These notes report only estimates from a machine-learned model of what the named methods would give, not calculations or measurements. Some random noise has been added.

Within the ML-predicted r2SCAN approximation, the segregation energy (energy change on moving the dopant from inside the semiconductor to its most stable interface site) for P occupying one Si site in the interfacial region of La (fcc)/Si(001) (remark: an idealized interface) takes the value about -1.8 eV.
In this work, the segregation energy (dopant energy at the best interface site minus that inside the semiconductor) for B on the Si sublattice at the interface that Si(111) forms with Pt (fcc) (remark: an idealized interface) at the ML-predicted r2SCAN level is -0.81 eV.
ML-predicted r2SCAN+rVV10 predicts the impurity-modified work of separation for the Mg(0001)/LaB6(111) (calcium hexaboride structure) interface with 1.2e15 atoms/cm² of Zr (remark: this method has passed no lab check, and failed one on pairs that react) to be 2.1 J/m².
When CuPd(110)/bixbyite-type In2O3(110) with Ti at a dose of 1.2e15 cm^-2 between film and substrate (remark: this method failed a lab check: a work of adhesion's change between two substrates) is treated with ML-predicted r2SCAN+rVV10, the work of adhesion (energy per area to part the interface into relaxed surfaces, leaving the impurity where the energy is lower) is 3.4 J/m2.
In the ML-predicted r2SCAN description of the MoIr (relaxed from COD 1523679)/SiGe(001) interface with the Mn_i defect (remark: an idealized interface), the segregation energy (dopant energy at the best interface site minus that inside the semiconductor) is about -1.9 eV.
Within ML-predicted r2SCAN+rVV10, the interfacial work of separation for a layer of Bi(0001) on a substrate of V-ended VB2(0001) (aluminium diboride structure) with 8.9 atoms/nm² of Cl sandwiched between them (remark: this method has passed no lab check, and failed one on pairs that react) comes to 0.4 J/m2.
For reference, the ML-predicted HSE06 pair binding energy for substitutional Cl on the O site next to the Cl_i defect in anatase TiO2 (remark: all defects neutral) is 2.5 eV.
In ML-predicted HSE06, the neutral-state binding energy associated with the nearest-neighbour pair of substitutional Be on the Si site and interstitial Zn in Si is 2.4 eV.
For the association energy (energy released on pairing, with all species neutral) for Bi occupying one Ge site immediately neighbouring a single H interstitial in Ge, the ML-predicted HSE06 value is 0.1 eV.
